As₃Ga₂Li₃O₁₂ (space group P2₁/c) was studied in ML-r2SCAN+U shifted to the HSE06 gap, where its refractive index at long wavelengths equals 1.72.
Within ML-r2SCAN+rVV10 shifted to the HSE06 gap, As₂AuCuRb₄ (space group C2/m) is found to have a refractive index at long wavelengths of 2.53.
B₁₂H₁₁NO₃ (space group P1̄) was studied in ML-r2SCAN+rVV10 shifted to the HSE06 gap, where its refractive index at long wavelengths equals 1.74.
Within ML-r2SCAN shifted to the HSE06 gap, Ra5Tm4Lu4Hg4O21 (space group Cc) is found to have a refractive index at long wavelengths of 2.05.